Estimated by a model fitted to DFT

crystal & symmetry & system & method & remark & result \\
\hline
bixbyite In2O3 & - & Sc at an In site next to Ti replacing an In atom & estimated HSE06 & shallow levels aren't counted & energy of the +2/+1 transition above the valence band top 0.15 eV \\
diamond cubic Si & Fd-3m & complex of O on the Si site and interstitial Cu & ML-predicted HSE06 & shallow levels aren't counted & thermodynamic charge transition level (+1/0) from the valence band 0.58 eV \\
monoclinic HfO2 & - & W_Hf substitutional defect and a single Fe atom replacing Hf on neighbouring sites & surrogate HSE06 & shallow levels aren't counted & E(+3/+2) − E_VBM 0.26 eV \\
hexagonal GeO2 & - & Mo on Ge's site next to S on O's site & ML-HSE06 & shallow levels aren't counted & +2/+1 thermodynamic level (from VBM) 2.51 eV \\
α-quartz SiO2 & - & B occupying one Si site directly beside the Sc-on-Si substitution & ML-estimated HSE06 & shallow levels aren't counted & location of ε(+1/0) above the valence band edge 0.38 eV \\
wurtzite ZnO & P63mc & Li_Zn substitution paired with substitutional P on the O sublattice & estimated HSE06 & shallow levels aren't counted & thermodynamic charge transition level (+2/0) from the valence band 1.1 eV \\
cubic Sc2O3 & Ia-3 & single F atom replacing O directly beside one N atom in place of a host O atom & ML-HSE06 & shallow levels aren't counted & thermodynamic -1/-2 level above the valence band 5.56 eV \\
zircon, ZrSiO4 & - & silicon vacancy beside a Fe_Zr substitution & ML-estimated HSE06 & shallow levels aren't counted & position of the -2/-4 level above the VBM 3.31 eV \\
zinc-blende AlAs & F-43m & interstitial hydrogen beside gallium at an aluminum site & estimated HSE06 & shallow levels aren't counted & transition level above valence band (+1/-1) 1.06 eV \\
Hf0.5Zr0.5O2 in hafnia's polar orthorhombic form, with Hf and Zr in alternate (001) planes & - & Fe atom at an interstitial site beside B on the Zr site & estimated HSE06 & shallow levels aren't counted & ε(+4/+3) − E_V 0.56 eV \\
rock-salt MgO & - & nearest-neighbour configuration of one Cr atom in an interstitial position and Sc at a site normally held by Mg & ML-estimated HSE06 & shallow levels aren't counted & location of ε(+3/+2) above the valence band edge 2.56 eV \\
cuprite (Cu2O) & - & aluminum substituting for copper next to interstitial iron & surrogate HSE06 & shallow levels aren't counted & thermodynamic +2/+1 level above the valence band 0.83 eV \\
monoclinic Ga2O3 & - & Cl on O's site next to Li on Ga's site & ML-HSE06 & shallow levels aren't counted & energy of the +2/+1 transition above the valence band top 0.63 eV \\
hexagonal La2O3 & - & Al on La's site next to Cu on La's site & ML-HSE06 & shallow levels aren't counted & (+1/0) level measured from the valence band maximum 0.81 eV \\
rutile SnO2 & - & complex of the F interstitial and the Ni_i defect at nearest-neighbour separation & surrogate HSE06 & shallow levels aren't counted & energy of the +2/+1 transition above the valence band top 0.42 eV \\
3C-SiC & - & nearest-neighbour pair of F at a site normally held by Si and substitutional Cl on the Si site & ML-HSE06 & shallow levels aren't counted & ε(0/-1) − E_V 2.14 eV \\
wurtzite AlN & - & C_N substitutional defect in the first coordination shell of the C interstitial & estimated HSE06 & shallow levels aren't counted & transition level for +1/0 relative to the VBM 3 eV \\
monoclinic ZrO2 & - & Ga on O's site next to N on O's site & ML-estimated HSE06 & shallow levels aren't counted & (+2/0) level measured from the valence band maximum 3.04 eV \\
cubic BN & - & F_i-H_i pair & estimated HSE06 & shallow levels aren't counted & E(+1/0) − E_VBM 0.28 eV \\
bulk 2H-WSe2 & - & Mg occupying one W site paired with Ag on the W sublattice at nearest-neighbour distance & ML-estimated HSE06 & shallow levels aren't counted & ε(-2/-3) above the valence band maximum 1.27 eV \\
germanium & - & nearest-neighbor pair of Sb replacing a Ge atom and a C atom occupying a Ge site & ML-predicted HSE06 & shallow levels aren't counted & 0/-1 charge-state transition energy above the VBM 0.67 eV \\
wurtzite GaN & - & substitutional Sr on the Ga site as a nearest neighbour of O substituting for N & estimated HSE06 & shallow levels aren't counted & transition level above valence band (+1/0) 0.23 eV \\
HfSiO4 & I41/amd & substitutional C on the Hf site as a nearest neighbour of a single N interstitial & ML-HSE06 & shallow levels aren't counted & -2/-3 level, VBM-referenced 5.38 eV \\
theta-Al2O3 & - & complex of Hf on the Al site and interstitial Co & estimated HSE06 & shallow levels aren't counted & transition level above valence band (+1/0) 5.05 eV \\